Machine-learning estimates, not calculations

1. rocksalt zirconium nitride, $\mathrm{B_{i}}$ diffusion: ML-predicted r²SCAN migration barrier 1.61 eV
2. monoclinic zirconium dioxide, $\mathrm{Na_{i}}$ diffusion, charge state +1: surrogate r²SCAN migration barrier 2.32 eV
3. zircon-type ZrSiO$_{4}$, $\mathrm{Fe_{i}}$ diffusion, charge state +2: ML-predicted r²SCAN migration barrier 0.45 eV
4. GaP (space group F-43m), Si migration by the vacancy mechanism, zinc-blende, on Ga's site, paired with a vacancy of Ga, charge -2: ML-estimated r²SCAN migration barrier 2.58 eV